Estimates, from a fitted model

Each compound, then its ML-estimated volume per atom [Å³ per atom]
Na$_2$TaAgSe$_4$ = 29.2
CsZnPO$_5$ = 17.26
K$_2$CuCr$_4$Ge$_{14}$·2H$_2$O = 17.82
YbV$_2$Ag$_3$O$_8$ = 13.58
Cs$_2$CaAgC$_5$S$_5$O$_5$ = 21.7
ErAl2Si2 = 19.71
Rb$_4$W$_5$Na$_4$Se$_2$O$_{23}$ = 15.71
Na$_2$ZnGe$_4$O$_{10}$ = 12.77